# Values estimated by a neural network for known or invented materials (not calculations)

Hf2Nb2Ru in I4/mmm, no. 139 by ML-r²SCAN => lowest plasmon 14 eV
Ca2Mg3Zn8SiPdRh2 in P4/mmm, no. 123 by ML-r²SCAN => lowest plasmon 13 eV
Nb2CSb2 in R-3m by ML-r2SCAN+rVV10 => lowest plasmon 18 eV
Ba2Au3Zn4Pd in P-4m2, no. 115 by ML-r²SCAN => lowest plasmon 9 eV
ordered NbW0.2Mo0.8 in P4/mmm, no. 123 by ML-r²SCAN => lowest plasmon 11 eV
MoP2 in P-3m1, no. 164 by ML-r²SCAN => lowest plasmon 22 eV
Ag4Pt2GeSi in P-6m2 by ML-r²SCAN => lowest plasmon 13 eV
YRh3Ir2 in P6/mmm, no. 191 by ML-r²SCAN => lowest plasmon 9 eV